Estimates, from a fitted model

Columns: ML-estimated average volume per atom [Å^3]; ML-estimated enthalpy of formation ΔH_f [eV/atom]
CuUNdO, 19.0 -1.53
PoBr3, 34 -0.53
Np4NaK3H4Se4O26, 14.7 -1.91